Neural-network predictions for known or invented materials.

formula & space group & functional & result \\
\hline
Al2Cr2Te3S3 & Pmmm & ML-r2SCAN+rVV10 & elastic constant (C66) 29 GPa \\
Fe2AlN & R-3m, rhombohedral & ML-GGA-PBEsol & magnetisation 0.07 T \\
Ru3Ni & P-6m2, hexagonal & ML-r²SCAN & spin polarisation at Fermi level -12 % \\
Na3Sr2Mo2O8 & Fddd, orthorhombic & ML-r²SCAN & interband ε2 (1 eV) 2.2 \\